Learned estimates of DFT results.

compound & symmetry & system & functional & remark & result \\
\hline
NaTmSi$_2$N$_4$ (011) surface & P$\bar{1}$ & - & ML-r²SCAN & 4f levels left out & valence band maximum below the vacuum level 3.73 eV \\
Rb$_7$W$_4$Br$_{21}$Cl$_2$ & Fm$\bar{3}$m & - & ML-r2SCAN+U+rVV10 and HSE06 & - & static relative permittivity 6.45 \\
In$_3$Cr$_2$Te (103) surface & Immm & - & ML-r2SCAN+rVV10 & - & work function 4.14 eV \\
Li3Si17 & Fd-3m & - & ML-r²SCAN & - & bare plasma frequency ω$_{pl}$ 2.48 eV \\
Sc$_2$MgNi$_3$ & P4/mmm & - & ML-r²SCAN & - & predicted E$_g$ 0.00 eV \\
Ti4BiN & Cmcm & - & ML-r²SCAN & - & predicted E$_g$ 0.00 eV \\
interface between Mo$_3$Al and amorphous Al$_2$O$_3$ & - & - & ML-r²SCAN & a learned potential made the glass; this method failed a lab check & eWF 3.88 eV \\
non-crystalline Se$_{58}$Te$_{20}$As$_{13}$Si$_9$ & - & - & ML-r2SCAN+D3 & a learned potential made the glass & formation energy -0.08 eV per atom \\
Sr0.5Ca0.5SnO3/AgNbO3 on SrZr0.25Sn0.75O3(001) & - & - & an ML model of a dielectric-dependent hybrid + SOC & this method failed a lab check & conduction band offset (AgNbO$_3$ relative to Sr$_{0.5}$Ca$_{0.5}$SnO$_3$) -0.81 eV \\
Sc$_3$BSbPRu$_3$ & Pm & - & ML-GGA-PBEsol & - & bulk resistivity at room temperature 42.8 micro-ohm cm \\
β-Al0.5In0.25Ga1.25O3/β-Al0.5In0.5GaO3 on β-In0.25Ga1.75O3(001) & - & - & an ML model of a dielectric-dependent hybrid + SOC & this method failed a lab check & conduction band offset (β-Al$_{0.5}$In$_{0.5}$GaO$_3$ relative to β-Al$_{0.5}$In$_{0.25}$Ga$_{1.25}$O$_3$) -0.17 eV \\
Pb$_4$SbI$_5$ & C2/m & - & ML-r2SCAN+rVV10 & - & predicted E$_g$ 1.03 eV \\
Hf$_{12}$Al$_4$Si$_5$Mo$_4$ & P2$_1$2$_1$2$_1$ & - & ML-r²SCAN & - & bare plasma frequency ω$_{pl}$ 1.71 eV \\
KTaO$_3$/BaHf$_{0.25}$Ge$_{0.75}$O$_3$ heterojunction on KTaO$_3$(001) & - & - & an ML model of a dielectric-dependent hybrid + SOC & this method failed a lab check & valence band offset (KTaO$_3$ relative to BaHf$_{0.25}$Ge$_{0.75}$O$_3$) -0.21 eV \\
Ni$_2$BeSi$_3$ & P$\bar{4}$m2 & - & ML-r²SCAN & - & bare plasma frequency ω$_{pl}$ 6.58 eV \\
Sr$_2$Si$_3$O$_8$ (001) surface & P2$_1$/c & - & ML-r²SCAN & - & surface energy γ 0.89 J m⁻² \\
In$_{0.0625}$Al$_{0.3125}$Ga$_{0.625}$P/In$_{0.375}$Al$_{0.625}$P heterojunction on InP(001) & - & - & ML-HSE06 + SOC & this method failed a lab check & valence band offset (In$_{0.0625}$Al$_{0.3125}$Ga$_{0.625}$P relative to In$_{0.375}$Al$_{0.625}$P) 0.32 eV \\
ordered LaIn$_{0.5}$Al$_{0.5}$O$_3$ & P2$_1$/c & - & ML-r²SCAN & - & electronic contribution to the dielectric constant from r2SCAN 4.39 \\
Sn$_2$Sb$_2$Se$_5$ & P$\bar{3}$m1 & - & ML-HSE & - & predicted E$_g$ 0.17 eV \\
amorphous SiO$_2$–HfO$_2$ dielectric stack incorporating a layer of Mo–Ce–O with cation fractions of 50% Mo and 50% Ce & - & - & ML-r²SCAN & a learned potential made the glass; this method failed a lab check; the HfO2 is largely crystalline & V$_t$ shift -0.460 V \\
Y$_4$TiO$_4$Se$_4$ (010) surface & C2/m & from the bulk band edges & ML-r²SCAN & - & valence band maximum below the vacuum level 5.64 eV \\
LiLaMg$_3$AlH$_{13}$Os & P1 & - & ML-r²SCAN & - & average electron effective mass 1.13 mₑ \\
K3Nd3Pb2S8 & C2/m & K vacancy & ML-r2SCAN+rVV10 with HSE06 band edges & further charges may be stable; 4f levels left out & charge-state transition level (-/0) referenced to the VBM 0.21 eV \\
MnCo$_5$Ge$_2$ & P$\bar{4}$m2 & - & ML-r²SCAN & - & incompressibility 197 GPa \\